Compound & Space group & Functional & Static permittivity \\
\hline
GaBe$_{2}$AgS$_{4}$ & I$\bar{4}$2m, no. 121 & ML-r²SCAN & 8.3 \\
AlNSZn & #160 & ML-HSEsol & 8.5 \\
AgTaTeO6 & P-31c & ML-r2SCAN and HSE06 & 12.1 \\
CuF$_{18}$Y$_4$Zn & #12 & ML-r2SCAN+U and HSE06 & 9.3 \\
S$_8$SeSn$_3$ & #166 & ML-r2SCAN and r2SCAN+rVV10 & 19.0 \\
BeHgSb$_4$Si$_2$ & #82 & ML-r²SCAN & 17.1 \\
As$_2$Ba$_2$Zn & #14 & ML-r2SCAN and r2SCAN+rVV10 & 17.9 \\
LiAgF4 & C2/m & ML-r²SCAN & 6.6 \\
Al$_3$Bi$_2$Lu$_2$O$_{12}$Ti & #2 & ML-HSE06 & 26.8 \\
Ac$_3$GdO$_{16}$Ta$_4$ & #36 & ML-r2SCANh & 34.5 \\
CrF$_3$ & #8 & ML-r2SCAN+U and HSE06 & 4.94 \\
Cs$_8$Re$_4$S$_9$Se$_9$ & #8 & ML-r2SCAN0 & 5.61 \\
K5Li3Zr8O8(PO4)8 & P1 & ML-r2SCANh & 10.8 \\
F$_6$HfNa$_2$ & #92 & ML-PBE0 & 6.7 \\
GaInO$_3$ & #143 & ML-r²SCAN & 13.4 \\
BN$_2$Sc & #3 & ML-r²SCAN & 14.7 \\
Th4TeP2SeN2 & P-1 & ML-r²SCAN & 24.6 \\
Bi$_2$Ca$_4$Mg$_6$O$_{21}$W$_4$ & #15 & ML-r²SCAN & 20.5 \\
O$_3$SrTi & #44 & ML-r²SCAN & 81 \\
Ca$_4$Po$_3$Se & #6 & ML-r2SCAN and r2SCAN+rVV10 & 13.4 \\
GeS$_4$Zn$_2$ & #31 & ML-r2SCAN and r2SCAN+rVV10 & 8.4 \\
IS$_2$Tl$_5$ & #140 & ML-r2SCAN and r2SCAN+rVV10 & 32.3 \\
Ca$_9$O$_{39}$Ti$_6$V$_{10}$ & #115 & ML-r2SCAN+U and HSE06 & 55.1 \\
Ag$_3$Se$_4$Ta & #215 & ML-r2SCAN and r2SCAN+rVV10 & 5.42 \\